Bi(0001) contact to single-layer arsenene / ML-r²SCAN+rVV10 / unrelaxed work of separation 0.30 J/m²
monolayer HfS2 on Mg(10-10) / ML-r²SCAN+rVV10 / unrelaxed work of separation 0.83 J/m²